Estimates for ideal, clean interfaces

ML-predicted r2SCAN+rVV10 gives Ta₂N(11-2-1) (P-31m)/Os(0001) (P6₃/mmc) a work of separation W_sep of 5.14 J/m^2.
ML-predicted r2SCAN+rVV10 predicts that Ni₂Ge(001) (Pnma)/LaNi₂(100) (Fd-3m) has a work of separation W_sep of 3.46 J/m^2.
ML-predicted r2SCAN+rVV10 predicts that CuAlO₂(10-10) (P6₃/mmc)/AgLaOS(001) (P4/nmm) has a work of separation W_sep of 0.71 J/m^2.
ML-predicted r2SCAN+rVV10 gives Cmcm NbB(001) on R-3c Ti2O3(0001) a work of separation W_sep of 2.94 J/m^2.
ML-predicted r2SCAN+rVV10 predicts that AgAlTe₂(110) (I-42d)/GeO₂(10-11) (P3₁21) has a work of separation W_sep of 1.17 J/m^2.
ML-predicted r2SCAN+rVV10 predicts that Fd-3m Fe3O4(111) on P-62m TaN(10-10) has a work of separation W_sep of 4.32 J/m^2.
ML-predicted r2SCAN+rVV10 gives Li₂Se(110) (Fm-3m)/Rb₂O(110) (Fm-3m) a work of separation W_sep of 0.74 J/m^2.
ML-predicted r2SCAN+rVV10 predicts that Co₂FeAl(111) (Fm-3m)/Sr₂Sn(101) (Pnma) (remark: this method failed a lab check: work of separation) has a work of separation W_sep of 2.43 J/m^2.
ML-predicted r2SCAN+rVV10 gives Er(0001) (P6₃/mmc)/Pt₃Si(11-1) (C2/m) a work of separation W_sep of 4.47 J/m^2.
ML-predicted r2SCAN+rVV10 gives Cr(110) on MoN-ended MoN(11−20) (δ-MoN structure) (remark: this method has passed no lab check, and failed one on pairs that react) a work of separation W_sep of 4.02 J/m^2.
ML-predicted r2SCAN+rVV10 gives As₂Se₃(010) (P2₁/c)/NbRuSb(110) (F-43m) a work of separation W_sep of 1.34 J/m^2.
ML-predicted r2SCAN+rVV10 predicts that TiO(001) (C2/m)/FeAl₆(001) (Cmcm) has a work of separation W_sep of 2.14 J/m^2.